Crystal & Space group & Case & Functional & r²SCAN adsorption energy of H [eV] \\
\hline
Sc$_2$V$_2$N$_3$ & C2/m, monoclinic & (001) face & ML-DFT-r2SCAN & -1.31 \\